Surrogate-model predictions

Within ML-r2SCAN+rVV10, the TiB(001) [Pnma]/ScPt(110) [Pm-3m] interface is found to have a work of separation of 3.27 J/m².
Within ML-r2SCAN+rVV10, the Ti2GaN(0001) [P63/mmc]/Ni2Ge(001) [Pnma] interface is found to have a work of separation of 5.01 J/m².